A fitted model's guesses for known or invented materials:

Compound  Symmetry  Functional  Result
Ba6IrPdAg2  R3  ML-r²SCAN  formation energy with spin-orbit coupling -0.24 eV/atom
Ca6ZrGa6O17  P-1  ML-r²SCAN  estimated gap slope with log volume -5.20 eV